Surrogate-model predictions

Formula & Space group & System & Method & Remark & Result \\
\hline
hafnon (hafnium silicate) & - & $\mathrm{Ta_{Hf}}$-$\mathrm{Ti_{Hf}}$ pair & estimated HSE06 hybrid DFT & - & binding energy (positive if they attract) (Ta_Hf(+1) + Ti_Hf(-1) → Ta_Hf–Ti_Hf(0)) 0.41 eV \\
monoclinic zirconium dioxide & P2$_1$/c, no. 14 & $\mathrm{P_{O}}$-$\mathrm{V_{O}}$ pair & ML-predicted HSE06 hybrid DFT & shallow levels aren't counted & transition level above valence band (+3/+1) 2.17 eV \\
cubic gallium phosphide & - & $\mathrm{V_{Ga}}$-$\mathrm{F_{i}}$ pair & estimated HSE06 hybrid DFT & - & binding energy (positive if they attract) (v_Ga(-2) + F_i(-1) → v_Ga–F_i(-3)) 0.18 eV \\
m-hafnia & - & $\mathrm{Nb_{Hf}}$-$\mathrm{Nb_{Hf}}$ pair & surrogate HSE06 hybrid DFT & - & binding energy (positive if they attract) (Nb_Hf(+1) + Nb_Hf(+1) → Nb_Hf–Nb_Hf(+2)) -0.13 eV \\